trigonal Sr6AgIr2 (P-3m1, #164) | ML-r2SCAN meta-GGA | predicted band gap including spin-orbit coupling: 0.00 eV
cubic MoSr2As3 (Fd-3m, #227) | ML-r2SCAN meta-GGA | predicted band gap including spin-orbit coupling: 0.01 eV
orthorhombic RhMo2Ni4O (Imm2, #44) | ML-r2SCAN meta-GGA | predicted band gap including spin-orbit coupling: 0.00 eV
monoclinic TiY5As6 (C2/m, #12) | ML-r2SCAN meta-GGA | predicted band gap including spin-orbit coupling: 0.01 eV
orthorhombic Y3LaAsP3O16 (Pnma, #62) | ML-HSE06 hybrid DFT | predicted band gap including spin-orbit coupling: 6.19 eV
TiNb4CuMo5W (Pmmn) | ML-r2SCAN meta-GGA | predicted band gap including spin-orbit coupling: 0.00 eV
rhombohedral PdAl2CaSe6 (R3, #146) | ML-HSE06 hybrid DFT | predicted band gap including spin-orbit coupling: 1.09 eV
monoclinic Ga6Zn2Si4O19 (P21, #4) | ML-HSE06 hybrid DFT | predicted band gap including spin-orbit coupling: 5.17 eV
orthorhombic Sc2Sr2O5 (Pbam, #55) | ML-PBE0 | predicted band gap including spin-orbit coupling: 5.48 eV
triclinic Y2CuS2O14Te2 (P-1, #2) | ML-r2SCAN+U | predicted band gap including spin-orbit coupling: 2.56 eV
monoclinic BaGeSiS4 (P21/m, #11) | ML-r2SCAN+rVV10 | predicted band gap including spin-orbit coupling: 2.80 eV
triclinic Sn2Hf9Ge2Sb8 (P-1, #2) | ML-r2SCAN meta-GGA | predicted band gap including spin-orbit coupling: 0.00 eV